Machine-learning estimates for materials that may not exist (not simulated directly):

formula & space group & method & remark & ω$_{max}$(Γ) [cm^-1] \\
\hline
monoclinic CuP$_2$O$_6$ & No. 8 & ML-r2SCAN & without LO-TO splitting & 1286 \\
tetragonal ordered BeZn$_{0.5}$Cd$_{0.5}$S$_4$ & No. 83 & ML-HSEsol & without LO-TO splitting & 648 \\
monoclinic GaRuO$_4$ & No. 14 & ML-r2SCAN & without LO-TO splitting & 771 \\
orthorhombic Ba$_4$BiSbO & No. 63 & ML-r2SCAN & without LO-TO splitting & 274 \\